Surrogate-model predictions

At the ML-estimated r2SCAN+rVV10 level, the delafossite PtCoO2 (0001)/cubic ZrRu (111) interface shows a work per unit area to separate the interface into two free surfaces of 5.61 J/m2. According to ML-estimated r2SCAN+rVV10, the L12 NbRh3 (100)/tetragonal Sr2TiO4 (001) interface (remark: this method failed a lab check: work of separation) has a work per unit area to separate the interface into two free surfaces of 2.33 J/m2. According to ML-estimated r2SCAN+rVV10, the α-V2C (010)/bcc W (111) interface has a work per unit area to separate the interface into two free surfaces of 5.34 J/m2. At the ML-estimated r2SCAN+rVV10 level, the monoclinic TaSb2 (20-1)/hexagonal Tm (10-10) interface shows a work per unit area to separate the interface into two free surfaces of 2.6 J/m2. According to ML-estimated r2SCAN+rVV10, P21/m ZrTe3(001) on Fm-3m LaH2(110) has a work per unit area to separate the interface into two free surfaces of 1.32 J/m2. At the ML-estimated r2SCAN+rVV10 level, Fm-3m NiSi2(110) on P63/mmc Nd(0001) shows a work per unit area to separate the interface into two free surfaces of 2.86 J/m2. At the ML-estimated r2SCAN+rVV10 level, the cubic LiBr (110)/rhombohedral BiFeO3 (11-20) interface shows a work per unit area to separate the interface into two free surfaces of 1.13 J/m2. According to ML-estimated r2SCAN+rVV10, the cubic TiN (100)/hexagonal Be (0001) interface has a work per unit area to separate the interface into two free surfaces of 1.62 J/m2. According to ML-estimated r2SCAN+rVV10, the tetragonal Cr5B3 (101)/tetragonal TiAl3 (001) interface has a work per unit area to separate the interface into two free surfaces of 4.98 J/m2. According to ML-estimated r2SCAN+rVV10, the fcc Au (110)/cubic LiZn (100) interface has a work per unit area to separate the interface into two free surfaces of 2.45 J/m2. According to ML-estimated r2SCAN+rVV10, the N-terminated TaN (0001) (tungsten carbide type)–Mo (110) interface (remark: this method has passed no lab check, and failed one on pairs that react) has a reversible work per unit area to separate the interface into two free surfaces of 5.69 J/m2. At the ML-estimated r2SCAN+rVV10 level, the rock salt-structured NbC (110)–CoAl (110) interface (remark: this method has passed no lab check, and failed one on pairs that react) shows a reversible work per unit area to separate the interface into two free surfaces of 3.84 J/m2. According to ML-estimated r2SCAN+rVV10, the delafossite-structured PtCoO2 (11−20)–NiAl (110) interface (remark: this method has passed no lab check, and failed one on pairs that react) has a reversible work per unit area to separate the interface into two free surfaces of 2.85 J/m2. According to ML-estimated r2SCAN+rVV10, the rhombohedral RbTmS2 (10-11)/trigonal Nd2O2Se (01-11) interface has a work per unit area to separate the interface into two free surfaces of 0.92 J/m2. At the ML-estimated r2SCAN+rVV10 level, the cubic Pd3Sn (111)/body-centered tetragonal In (101) interface shows a work per unit area to separate the interface into two free surfaces of 2.19 J/m2. According to ML-estimated r2SCAN+rVV10, the fcc Pd (111)/C40 TaGe2 (10-11) interface has a work per unit area to separate the interface into two free surfaces of 3.81 J/m2.